Neural-network predictions for materials that may not exist

[ML-r2SCAN+U and HSE06] orthorhombic Sr2CoNbO6 (Pbcm): static εr = 31.1
[ML-PBE0] orthorhombic Lu2TiO5 (Ama2): static εr = 14.4
[ML-DFT-r2SCAN] trigonal Na2SnO3 (sodium stannate) (P-3c1): static εr = 8.9
[ML-r2SCAN and r2SCAN+rVV10] rhombohedral BaBi2O4 (R-3m): static εr = 11.8
[ML-r2SCAN and r2SCAN+rVV10] tetragonal LaAgNb2O7 (P4/mmm): static εr = 101
[ML-r2SCAN and r2SCAN+rVV10] cubic Na8SnSb4 (Fd-3m): static εr = 10.6
[ML-DFT-r2SCAN] monoclinic AgBi(CO3)2 (C2/c): static εr = 17.2
[ML-DFT-r2SCAN] triclinic La17Sc15O48 (P-1): static εr = 33.7
[ML-r2SCAN and r2SCAN+rVV10] tetragonal Ba4Al2Te2S5 (P4/mbm): static εr = 11.9
[ML-r2SCAN+rVV10] tetragonal MnBeCd3TeSe4 (I-4): static εr = 9.7
[ML-DFT-r2SCAN] tetragonal Ca4BiAsO (I4mm): static εr = 19.4
[ML-DFT-r2SCAN] triclinic MgSc2O4 (P-1): static εr = 15.6
[ML-DFT-r2SCAN] Sc4TaAs3O16 (Pmm2): static εr = 21.2
[ML-r2SCAN+U and HSE06] orthorhombic La6Sc3Mn3S14O7 (Pnnm): static εr = 19.4
[ML-DFT-r2SCAN] MgBe10C4N2 (P-4m2): static εr = 15.6
[ML-DFT-r2SCAN] triclinic C13H8Cl2N6O2 (P1): static εr = 4.10
[ML-r2SCANh] Gd2Hf2O5S2 (I4/mmm): static εr = 15.0
[ML-DFT-r2SCAN] BaLuInSe3 (Cmcm): static εr = 24.0
[ML-r2SCAN and HSE06] orthorhombic TiSnSe3 (Pnma): static εr = 52.5
[ML-r2SCAN+U and HSE06] tetragonal CoSbO4 (I41md): static εr = 15.8
[ML-r2SCAN and HSE06] monoclinic CaAg2GeF8 (P2/m): static εr = 7.0
[ML-HSEsol] triclinic Pa2O5 (protactinium pentoxide) (P-1): static εr = 26.2
[ML-DFT-r2SCAN] monoclinic CaMoTeO6 (C2/m): static εr = 14.2
[ML-DFT-r2SCAN] Li4SnO4 (P-1): static εr = 7.5
[ML-r2SCAN, with HSE06's ε∞] BiMnVO5 (P21/c): static εr = 17.1
[ML-PBEsol+U] monoclinic Ba3CdIrO6 (C2/c): static εr = 17.5
[ML-r2SCAN+U and HSE06] tantalite (iron(II) tantalate): static εr = 22.8
[ML-r2SCAN+U and HSE06] Ca16MnV11O46 (P-1): static εr = 15.2
[ML-r2SCAN+D4] monoclinic Ag3ScGeO5 (P21/c): static εr = 12.1
[ML-r2SCAN+U and HSE06] tetragonal Mg2VF6 (P42/mnm): static εr = 4.85
[ML-r2SCAN0] AgBi2CuCl8 (P2/c): static εr = 13.3
[ML-DFT-r2SCAN] cubic Th3HfO8 (Pm-3m): static εr = 29.4